# Properties predicted by machine learning for known or invented materials (not calculations)

Task: estimate the ML-r2SCAN meta-GGA result for ordered Sn2.5Si0.5Cu (space group Pbam).
Answer: energy of formation including the spin-orbit interaction 0.16 eV atom⁻¹

Q: What does ML-r2SCAN+U give for BaMgMoF7 (space group P21/c)?
A: The E is 72 GPa.

Q: What does ML-r2SCAN + SOC give for NbC3N3F4Cl (space group P-1)?
A: The conduction-band spin-splitting coefficient α is 0.0000 eV Å.

Task: estimate the ML-r2SCAN meta-GGA result for Hf7Fe2Co15As15 (space group Pm).
Answer: solar absorptance of an opaque sample 48.8 %